Estimates for ideal, clean interfaces

| crystal | theory | remark | interfacial work of separation [J/m²] |
|---|---|---|---|
| tetragonal TaP(103)/cubic ZrO2(110) interface | ML-predicted r2SCAN+rVV10 | this method failed a lab check: work of separation | 1.21 |
| orthorhombic Cu3Ge(100)/orthorhombic NiSi(001) interface | ML-predicted r2SCAN+rVV10 | - | 2.52 |
| P6/mmm NbB2(11-20) on P63/mmc Ru(10-11) | ML-predicted r2SCAN+rVV10 | - | 4.96 |
| hexagonal Re(10-11)/rhombohedral B(10-11) interface | ML-predicted r2SCAN+rVV10 | this method failed a lab check: work of separation | 4.91 |
| R-3m KErTe2(10-14) on P-62m CaP(10-10) | ML-predicted r2SCAN+rVV10 | - | 0.93 |
| rhombohedral BaGeF6(01-12)/tetragonal BaTiO3(110) interface | ML-predicted r2SCAN+rVV10 | - | 0.85 |
| trigonal TiTe2(0001)/cubic BAs(110) interface | ML-predicted r2SCAN+rVV10 | this method failed a lab check: work of separation | 0.31 |
| rhombohedral Ni3S2(01-12)/cubic Fe(110) interface | ML-predicted r2SCAN+rVV10 | - | 3.28 |
| hexagonal CoSn(10-10)/cubic Rh(100) interface | ML-predicted r2SCAN+rVV10 | - | 4.45 |
| Pnma ZrPtGe(101) on Im-3m Fe(110) | ML-predicted r2SCAN+rVV10 | - | 3.65 |
| R-3m RbLuSe2(0001) on I4/mmm Ba2ZrO4(110) | ML-predicted r2SCAN+rVV10 | - | 0.21 |
| tetragonal NbP(103)/tetragonal Ir3Si(101) interface | ML-predicted r2SCAN+rVV10 | - | 3.71 |
| Cmcm TiSi2(021) on P-3m1 Pr2O3(0001) | ML-predicted r2SCAN+rVV10 | this method failed a lab check: work of separation | 1.22 |
| cubic TaC(100)/cubic Rh(100) interface | ML-predicted r2SCAN+rVV10 | - | 3.52 |
| cubic Pd(110)/cubic YbIn(111) interface | ML-predicted r2SCAN+rVV10 | - | 3.7 |
| cubic Cu(100)/rhombohedral RbTbSe2(0001) interface | ML-predicted r2SCAN+rVV10 | this method failed a lab check: work of separation | 0.43 |
| Cmcm HfSi2(001) on Pmmn CuTe(001) | ML-predicted r2SCAN+rVV10 | - | 0.57 |
| cubic PbSe(100)/orthorhombic Te2SO7(010) interface | ML-predicted r2SCAN+rVV10 | - | 0.18 |
| P6/mmm SrPd5(0001) on R-3c GaF3(01-12) | ML-predicted r2SCAN+rVV10 | this method failed a lab check: work of separation | 0.87 |
| Fm-3m TbAs(100) on P42/ncm AuI(001) | ML-predicted r2SCAN+rVV10 | this method failed a lab check: work of separation | 0.44 |
| hexagonal Mg(10-11)/cubic Ta(100) interface | ML-predicted r2SCAN+rVV10 | - | 2.4 |
| cubic PrCd(110)/rhombohedral B6P(01-12) interface | ML-predicted r2SCAN+rVV10 | this method failed a lab check: work of separation | 2.67 |
| Ta(110) on TaN(11−20) (ε-TaN structure) | ML-predicted r2SCAN+rVV10 | this method has passed no lab check, and failed one on pairs that react | 4.21 |
| hexagonal WC(10-10)/orthorhombic FeP2(001) interface | ML-predicted r2SCAN+rVV10 | this method failed a lab check: work of separation | 3.53 |
| cubic Na(100)/cubic SrF2(110) interface | ML-predicted r2SCAN+rVV10 | this method failed a lab check: work of separation | 0.42 |
| tetragonal Ba3TiS5(001)/cubic CdSe(100) interface | ML-predicted r2SCAN+rVV10 | - | 0.99 |
| cubic YP(100)/tetragonal ZnF2(110) interface | ML-predicted r2SCAN+rVV10 | this method failed a lab check: work of separation | 0.85 |
| tetragonal Fe2B(001)/cubic RuAl(111) interface | ML-predicted r2SCAN+rVV10 | - | 4.6 |
| orthorhombic Ta3S2(010)/hexagonal Ru(10-10) interface | ML-predicted r2SCAN+rVV10 | - | 1.81 |
| cubic SrHg(111)/cubic Fe3Al(100) interface | ML-predicted r2SCAN+rVV10 | - | 1.96 |
| Pa-3 PdSb2(100) on Fm-3m ScSb(100) | ML-predicted r2SCAN+rVV10 | - | 0.8 |
| Hf(0001) on TiSi-ended Ti5Si3(10−11) (Mn5Si3 structure) | ML-predicted r2SCAN+rVV10 | this method has passed no lab check, and failed one on pairs that react | 3.55 |